Machine-learning estimates for materials that may not exist (not simulated directly):

- β-AlIn0.25Ga0.75O3/β-Al0.25In0.25Ga1.5O3 interface on a (001) β-Al0.25Ga1.75O3 substrate: an ML model of a dielectric-dependent hybrid+SOC (remark: this method failed a lab check) conduction-band edge of the second layer above that of the first layer -0.53 eV
- BaZr0.25Ti0.75O3/LaLuO3 interface on a (001) BaSnO3 substrate: an ML model of a dielectric-dependent hybrid+SOC (remark: this method failed a lab check) conduction-band edge of the second layer above that of the first layer 3.51 eV
- BiAl0.5Sc0.5O3/Ba0.5Ca0.5Hf0.25Ti0.75O3 interface on a (001) BaHf0.75Sn0.25O3 substrate: an ML model of a dielectric-dependent hybrid+SOC (remark: this method failed a lab check) conduction-band edge of the second layer above that of the first layer -0.25 eV
- CaHfO3/SrSnO3 interface on a (001) PbHf0.25Ti0.75O3 substrate: an ML model of a dielectric-dependent hybrid+SOC (remark: this method failed a lab check) conduction-band edge of the second layer above that of the first layer -2.60 eV
- Sr0.5Pb0.5Zr0.25Ti0.75O3/LaLuO3 interface on a (001) Ba0.5Pb0.5Sn0.5Ti0.5O3 substrate: an ML model of a dielectric-dependent hybrid+SOC (remark: this method failed a lab check) conduction-band edge of the second layer above that of the first layer 3.52 eV
- AgNbO3/BiScO3 interface on a (001) LaGaO3 substrate: an ML model of a dielectric-dependent hybrid+SOC (remark: this method failed a lab check) conduction-band edge of the second layer above that of the first layer 1.42 eV
- β-Al1.5In0.5O3/β-Al0.75In0.25GaO3 interface on a (001) β-Al0.75Ga1.25O3 substrate: an ML model of a dielectric-dependent hybrid+SOC (remark: this method failed a lab check) conduction-band edge of the second layer above that of the first layer -0.34 eV
- β-Al0.25In0.5Ga1.25O3/β-In0.5Ga1.5O3 interface on a (001) β-Ga2O3 substrate: an ML model of a dielectric-dependent hybrid+SOC (remark: this method failed a lab check) conduction-band edge of the second layer above that of the first layer -0.14 eV
- β-Al0.75Ga1.25O3/β-In0.25Ga1.75O3 interface on a (010) β-Al0.5In0.25Ga1.25O3 substrate: an ML model of a dielectric-dependent hybrid+SOC (remark: this method failed a lab check) conduction-band edge of the second layer above that of the first layer -0.97 eV
- NaTaO3/LaAl0.5Y0.5O3 interface on a (001) LaScO3 substrate: an ML model of a dielectric-dependent hybrid+SOC (remark: this method failed a lab check) conduction-band edge of the second layer above that of the first layer 2.62 eV
- BaHf0.75Ti0.25O3/Sr0.5Pb0.5SnO3 interface on a (001) PbZr0.25Hf0.75O3 substrate: an ML model of a dielectric-dependent hybrid+SOC (remark: this method failed a lab check) conduction-band edge of the second layer above that of the first layer -0.79 eV
- KTa0.75Nb0.25O3/Na0.5Ag0.5TaO3 interface on a (001) KTaO3 substrate: an ML model of a dielectric-dependent hybrid+SOC (remark: this method failed a lab check) conduction-band edge of the second layer above that of the first layer 0.50 eV
- β-In0.25Ga1.75O3/β-AlIn0.5Ga0.5O3 on β-Al0.75In0.25GaO3(−201): an ML model of a dielectric-dependent hybrid+SOC (remark: this method failed a lab check) conduction-band edge of the second layer above that of the first layer 0.34 eV
- β-In0.5Ga1.5O3/β-Al0.25Ga1.75O3 interface on a (010) β-Al0.75Ga1.25O3 substrate: an ML model of a dielectric-dependent hybrid+SOC (remark: this method failed a lab check) conduction-band edge of the second layer above that of the first layer 0.84 eV
- β-In0.5Ga1.5O3/β-Al0.5In0.25Ga1.25O3 interface on a (010) β-AlGaO3 substrate: an ML model of a dielectric-dependent hybrid+SOC (remark: this method failed a lab check) conduction-band edge of the second layer above that of the first layer 0.79 eV
- K0.5Na0.5SbO3/SrTiO3 interface on a (001) AgTaO3 substrate: an ML model of a dielectric-dependent hybrid+SOC (remark: this method failed a lab check) conduction-band edge of the second layer above that of the first layer 2.13 eV
- CaTiO3/KTa0.5Nb0.5O3 on SrTiO3(001): an ML model of a dielectric-dependent hybrid+SOC (remark: this method failed a lab check) conduction-band edge of the second layer above that of the first layer -0.64 eV
- CaSnO3/YScO3 on PbHf0.5Ge0.5O3(001): an ML model of a dielectric-dependent hybrid+SOC (remark: this method failed a lab check) conduction-band edge of the second layer above that of the first layer 2.64 eV
- β-Al0.5In0.5GaO3/β-Ga2O3 interface on a (010) β-Al1.25In0.25Ga0.5O3 substrate: an ML model of a dielectric-dependent hybrid+SOC (remark: this method failed a lab check) conduction-band edge of the second layer above that of the first layer 0.16 eV
- La0.5Y0.5Al0.25Sc0.75O3/BaSnO3 interface on a (001) PrScO3 substrate: an ML model of a dielectric-dependent hybrid+SOC (remark: this method failed a lab check) conduction-band edge of the second layer above that of the first layer -3.43 eV
- β-Al0.5In0.5GaO3/β-Al1.5In0.25Ga0.25O3 on β-Al0.5Ga1.5O3(010): an ML model of a dielectric-dependent hybrid+SOC (remark: this method failed a lab check) conduction-band edge of the second layer above that of the first layer 1.15 eV
- PbSn0.5Ti0.5O3/Ba0.5Pb0.5ZrO3 interface on a (001) Ba0.5Pb0.5ZrO3 substrate: an ML model of a dielectric-dependent hybrid+SOC (remark: this method failed a lab check) conduction-band edge of the second layer above that of the first layer 1.21 eV
- β-AlGaO3/β-AlIn0.25Ga0.75O3 interface on a (001) β-In0.25Ga1.75O3 substrate: an ML model of a dielectric-dependent hybrid+SOC (remark: this method failed a lab check) conduction-band edge of the second layer above that of the first layer -0.31 eV
- KTaO3/Ba0.5Sr0.5GeO3 interface on a (001) KNbO3 substrate: an ML model of a dielectric-dependent hybrid+SOC (remark: this method failed a lab check) conduction-band edge of the second layer above that of the first layer -1.80 eV
- β-Al0.75Ga1.25O3/β-Al0.75In0.25GaO3 interface on a (−201) β-Al0.5Ga1.5O3 substrate: an ML model of a dielectric-dependent hybrid+SOC (remark: this method failed a lab check) conduction-band edge of the second layer above that of the first layer -0.09 eV
- LaScO3/KTaO3 interface on a (001) BaSnO3 substrate: an ML model of a dielectric-dependent hybrid+SOC (remark: this method failed a lab check) conduction-band edge of the second layer above that of the first layer -2.39 eV
- NaSbO3/K0.5Ag0.5Ta0.5Nb0.5O3 on SrTiO3(001): an ML model of a dielectric-dependent hybrid+SOC (remark: this method failed a lab check) conduction-band edge of the second layer above that of the first layer 0.79 eV
- β-Al0.5In0.25Ga1.25O3/β-Al0.75Ga1.25O3 interface on a (−201) β-Al1.25In0.25Ga0.5O3 substrate: an ML model of a dielectric-dependent hybrid+SOC (remark: this method failed a lab check) conduction-band edge of the second layer above that of the first layer 0.34 eV
- LaScO3/SrHfO3 interface on a (001) SrZr0.75Ti0.25O3 substrate: an ML model of a dielectric-dependent hybrid+SOC (remark: this method failed a lab check) conduction-band edge of the second layer above that of the first layer -0.31 eV
- BiScO3/Sr0.5Ca0.5ZrO3 interface on a (001) PbTiO3 substrate: an ML model of a dielectric-dependent hybrid+SOC (remark: this method failed a lab check) conduction-band edge of the second layer above that of the first layer 1.09 eV
- β-Al0.75In0.25GaO3/β-Al1.25In0.5Ga0.25O3 interface on a (001) β-Al0.5Ga1.5O3 substrate: an ML model of a dielectric-dependent hybrid+SOC (remark: this method failed a lab check) conduction-band edge of the second layer above that of the first layer -0.02 eV
- K0.5Na0.5SbO3/Ba0.5Ca0.5TiO3 interface on a (001) Ba0.5Sr0.5Sn0.25Ge0.75O3 substrate: an ML model of a dielectric-dependent hybrid+SOC (remark: this method failed a lab check) conduction-band edge of the second layer above that of the first layer 1.76 eV